Estimated by a model fitted to DFT

{"compound": "Im-3m Mo(110) on Pm-3m NbO(100)", "method": "ML-r2SCAN+rVV10", "separation work [J/m2]": 4.6}
{"compound": "Fm-3m ThSe(100) on P63/mmc LaSeF(10-14)", "method": "ML-r2SCAN+rVV10", "remark": "this method failed a lab check: work of separation", "separation work [J/m2]": 1}
{"compound": "F-43m BP(111)A on P63/mmc YCuO2(11-20)", "method": "ML-r2SCAN+rVV10", "separation work [J/m2]": 1.7}
{"compound": "Pnma LaAsTe(001) on F-43m ZnSe(110)", "method": "ML-r2SCAN+rVV10", "separation work [J/m2]": 0.5}
{"compound": "La(111) on top of Ti-terminated Ti2SC(0001)", "method": "ML-r2SCAN+rVV10", "remark": "this method has passed no lab check, and failed one on pairs that react", "ideal work of separation (W_sep) [J/m2]": 2.6}
{"compound": "Fm-3m PtSn2(111) on P6/mmm ThNi2(10-10)", "method": "ML-r2SCAN+rVV10", "separation work [J/m2]": 2.8}
{"compound": "Fm-3m Cu(110) on P63/m Ti3Se4(10-10)", "method": "ML-r2SCAN+rVV10", "separation work [J/m2]": 1.7}
{"compound": "P4/mmm TiAl(001) on P-43m Cu3TaSe4(100)", "method": "ML-r2SCAN+rVV10", "remark": "this method failed a lab check: work of separation", "separation work [J/m2]": 2.7}
{"compound": "Cmcm TaB(010) on Pnnm Zr2Se(010)", "method": "ML-r2SCAN+rVV10", "separation work [J/m2]": 4}
{"compound": "Fm-3m Pt(100) on Fm-3m NdSb(100)", "method": "ML-r2SCAN+rVV10", "separation work [J/m2]": 3.2}
{"compound": "Fm-3m Ni(110) on Fm-3m Au(110)", "method": "ML-r2SCAN+rVV10", "separation work [J/m2]": 3.2}
{"compound": "Rh(111) on Cu2O(111) (cuprite structure)", "method": "ML-r2SCAN+rVV10", "remark": "this method failed a lab check: a work of adhesion's change between two substrates", "ideal work of separation (W_sep) [J/m2]": 2.3}
{"compound": "Cd(0001) on top of W-terminated W2B(001)", "method": "ML-r2SCAN+rVV10", "remark": "this method has passed no lab check, and failed one on pairs that react", "ideal work of separation (W_sep) [J/m2]": 2.6}
{"compound": "Fm-3m Th(111) on I-42d MgSiAs2(100)", "method": "ML-r2SCAN+rVV10", "remark": "this method failed a lab check: work of separation", "separation work [J/m2]": 2.2}
{"compound": "P-3m1 PtTe2(0001) on Pm-3m RuAl(100)", "method": "ML-r2SCAN+rVV10", "separation work [J/m2]": 2.6}
{"compound": "I4/mmm Hf3Te2(001) on Im-3m W(110)", "method": "ML-r2SCAN+rVV10", "separation work [J/m2]": 1.5}